Crystal & Symmetry & Theory & Hole eff. mass [m_0] \\
\hline
BeCa$_{2}$GeO$_{7}$Si & P2$_{1}$, #4 & ML-r²SCAN+rVV10 & 5.1 \\